Machine-learning estimates, not calculations

Pmc21 AlGaN2(100) [wurtzite (11-20)] on Pnma Ca2Sn(001) by estimated r2SCAN+rVV10 → work of separation 1.49 J/m²
Mg(0001) on SrF2(110) (fluorite structure) by estimated r2SCAN+rVV10 (remark: this method failed a lab check: a work of adhesion's change between two substrates) → work of separation 0.41 J/m²
P63/mmc NiSb(0001) on I4/m Hf5Te4(110) by estimated r2SCAN+rVV10 → work of separation 2.12 J/m²
Nb4N5(100) deposited on Ag2GeO3(010) by estimated r2SCAN+rVV10 (remark: this method failed a lab check: work of separation) → work of separation 2.54 J/m²
P6/mmm YGa2(10-11) on P63/mmc Ru(0001) by estimated r2SCAN+rVV10 → work of separation 3.37 J/m²
I-42d ZnSnSb2(110) on I-42d AgAlTe2(110) by estimated r2SCAN+rVV10 → work of separation 1 J/m²
Zr2Se(010) deposited on DyH2(111) by estimated r2SCAN+rVV10 → work of separation 1.76 J/m²
Ni(111) on Sn-ended Ti2SnC(0001) (211 MAX structure) by estimated r2SCAN+rVV10 (remark: this method has passed no lab check, and failed one on pairs that react) → work of separation 3.44 J/m²
Cmcm CaTi2O4(010) on Pm-3m SrMg(100) by estimated r2SCAN+rVV10 → work of separation 1.8 J/m²
Ta3B2(100) deposited on VTc(110) by estimated r2SCAN+rVV10 → work of separation 5.27 J/m²
Tl(0001)/CuAl2-type Ta2B(101) stack by estimated r2SCAN+rVV10 (remark: this method has passed no lab check, and failed one on pairs that react) → work of separation 2.11 J/m²
Hf2Si(211) deposited on TiGa3(001) by estimated r2SCAN+rVV10 → work of separation 3.28 J/m²
MoP2(111) deposited on HfIr3(100) by estimated r2SCAN+rVV10 → work of separation 4.44 J/m²
Pcca BiGaO3(001) on P41212 SiO2(101) by estimated r2SCAN+rVV10 → work of separation 2.6 J/m²
orthorhombic SrZrO3(001) deposited on MgAl2O4(110) by estimated r2SCAN+rVV10 → work of separation 2.7 J/m²
Zn(0001) deposited on Ba2ZnAs2(010) by estimated r2SCAN+rVV10 (remark: this method failed a lab check: work of separation) → work of separation 0.92 J/m²
Im-3m Fe(110) on Fd-3m MgIn2S4(100) by estimated r2SCAN+rVV10 (remark: this method failed a lab check: work of separation) → work of separation 1.85 J/m²
In(001) deposited on rhombohedral Ga2O3(01-12) by estimated r2SCAN+rVV10 (remark: this method failed a lab check: work of separation) → work of separation 0.87 J/m²
LuIr2(111) deposited on ThIr5(11-21) by estimated r2SCAN+rVV10 → work of separation 4.42 J/m²
Ta(100) deposited on LiAlGe(110) by estimated r2SCAN+rVV10 (remark: this method failed a lab check: work of separation) → work of separation 3.01 J/m²
P63/mmc Dy(10-10) on P63/mmc Sm(0001) by estimated r2SCAN+rVV10 → work of separation 2.13 J/m²
NaLuS2(10-14) deposited on MgTe(11-20) by estimated r2SCAN+rVV10 → work of separation 0.41 J/m²
Ti5Si4(001) deposited on Pt3Si(110) by estimated r2SCAN+rVV10 → work of separation 4.29 J/m²
TmN(100) deposited on ZnSb2O6(100) by estimated r2SCAN+rVV10 → work of separation 1.39 J/m²
cubic NbN(100) deposited on CoAl(110) by estimated r2SCAN+rVV10 → work of separation 2.61 J/m²
Sn(100) deposited on IrSi(101) by estimated r2SCAN+rVV10 → work of separation 1.87 J/m²
Ca2Ge(001) deposited on AgI(111)A by estimated r2SCAN+rVV10 → work of separation 1.26 J/m²
Ru4Si3(010) deposited on AlTi4N3(0001) by estimated r2SCAN+rVV10 → work of separation 5.3 J/m²
P63/mmc Hf(0001) on P63/mmc PdTe(10-10) by estimated r2SCAN+rVV10 → work of separation 3.17 J/m²
FePd(001) deposited on CuBSe2(101) by estimated r2SCAN+rVV10 (remark: this method failed a lab check: work of separation) → work of separation 2.75 J/m²
P6/mmm AlB2(0001) on Fm-3m Pt(110) by estimated r2SCAN+rVV10 → work of separation 5.87 J/m²
ZrRu(100) deposited on Mo(100) by estimated r2SCAN+rVV10 → work of separation 6.7 J/m²